At the ML-r2SCAN and r2SCAN+rVV10 level, Cs2Se3 in Cmc21 shows an optical birefringence of 0.540.

According to ML-HSE06, of the electrons alone, at long wavelengths, RaB7Mg5Nb3O24 in P1 has an optical birefringence of 0.074.

At the ML-r2SCANh, of the electrons alone, at long wavelengths level, Ti3Hg2Pb2GeO12 in P21/c shows an optical birefringence of 0.087.

At the ML-HSE06 level, SnMgCu2Se4 in Pmn21 shows an optical birefringence of 0.156.

At the ML-HSE06 level, Ca2Ge2SbAs3 in C2 shows an optical birefringence of 0.380.

At the ML-HSE06 level, Ba3LaInO6 in R3 shows an optical birefringence of 0.036.

According to ML-HSE06, Bi2ErTe4Cl in P4/mmm has an optical birefringence of 0.981.

At the ML-HSE06 level, RbSbF6 in R-3 shows an optical birefringence of 0.009.